These calculated values have been blurred a little, so none is exact

{"formula": "aluminum nitride", "sg": "P6_3mc, no. 186", "case": "zinc hopping between interstitial positions, wurtzite, q=0", "xc": "approximate r²SCAN", "migration barrier (within the (0 0 1) plane) [eV]": 0.16}
{"formula": "sapphire (alumina)", "case": "chlorine–zinc defect pair (Cl_{O}–Zn_{Al})", "xc": "approximate HSE06", "binding energy (positive if they attract) (Cl_O(+1) + Zn_Al(-1) → Cl_O–Zn_Al(0)) [eV]": 1.22}
{"formula": "4H-silicon carbide", "case": "sulfur–hydrogen defect pair (S_{C}–H_{i})", "xc": "approximate HSE06", "remark": "S_C–H_i(+3) is lower with its parts further apart", "binding energy (positive if they attract) (S_C(+2) + H_i(+1) → S_C–H_i(+3)) [eV]": -0.39}
{"formula": "SnO2", "sg": "P42/mnm", "case": "Ag migration by the interstitial mechanism, rutile, charge +1", "xc": "approximate r²SCAN", "migration barrier (along [0 0 1]) [eV]": 0.19}
{"formula": "beta-gallium oxide", "sg": "C2/m, no. 12", "case": "calcium–indium defect pair (Ca_{Ga}–In_{Ga})", "xc": "approximate HSE06", "binding energy (positive if they attract) (Ca_Ga(0) + In_Ga(0) → Ca_Ga–In_Ga(0)) [eV]": 0.24}
{"formula": "monoclinic HfO2", "sg": "P21/c", "case": "Al on Hf's site next to Si on Hf's site", "xc": "approximate HSE06", "remark": "the host may rearrange around Al_Hf–Si_Hf(+1)", "binding energy (positive if they attract) (Al_Hf(0) + Si_Hf(+1) → Al_Hf–Si_Hf(+1)) [eV]": 1.1}
{"formula": "β-silicon nitride", "case": "aluminum–germanium defect pair (Al_{Si}–Ge_{Si})", "xc": "approximate HSE06", "remark": "Al_Si–Ge_Si(-3) has rearranged away from the named sites; some electrons of Al_Si–Ge_Si(-3) may be the host's own", "transition level above valence band (-1/-3) [eV]": 4.93}
{"formula": "zinc-blende SiGe", "sg": "F-43m", "case": "vacancy of Ge next to a vacancy of Si, an ordered alloy", "xc": "approximate HSE06", "remark": "v_Ge–v_Si can rearrange into a lower defect; v_Ge(0) can rearrange into a lower defect", "binding energy (positive if they attract) (v_Ge(0) + v_Si(+1) → v_Ge–v_Si(+1)) [eV]": 2.05}
{"formula": "wurtzite gallium nitride", "case": "lithium–silicon defect pair (Li_{Ga}–Si_{Ga})", "xc": "approximate HSE06", "binding energy (positive if they attract) (Li_Ga(-2) + Si_Ga(+1) → Li_Ga–Si_Ga(-1)) [eV]": 1.03}
{"formula": "monoclinic zirconia", "sg": "P2_1/c, no. 14", "case": "scandium–titanium defect pair (Sc_{Zr}–Ti_{Zr})", "xc": "approximate HSE06", "remark": "the host may rearrange around Sc_Zr–Ti_Zr(+1)", "binding energy (positive if they attract) (Sc_Zr(0) + Ti_Zr(+1) → Sc_Zr–Ti_Zr(+1)) [eV]": -0.28}
{"formula": "diamond cubic silicon", "sg": "Fd-3m, no. 227", "case": "gallium–fluorine defect pair (Ga_{Si}–F_{i})", "xc": "approximate HSE06", "binding energy (positive if they attract) (Ga_Si(-1) + F_i(+1) → Ga_Si–F_i(0)) [eV]": 1.12}